Datasheet — SrFe3.6Co0.4As12
ML-estimated Debye temperature ........ 345 kelvins

Datasheet — Pb2Pd8Se (P4/mmm)
ML-estimated Debye temperature ........ 206 kelvins

Datasheet — Mn3Ge2Te6
ML-estimated Debye temperature ........ 156 kelvins

Datasheet — Si3.13Ni0.6256SnPd0.0544
ML-estimated Debye temperature ........ 343 kelvins

Datasheet — CaAg2SnTe4
ML-estimated Debye temperature ........ 126 kelvins

Datasheet — TiCo2Tl
ML-estimated Debye temperature ........ 291 kelvins

Datasheet — SrGaNi3
ML-estimated Debye temperature ........ 288 kelvins

Datasheet — Ba0.85Ir4As11.9P0.1
ML-estimated Debye temperature ........ 273 kelvins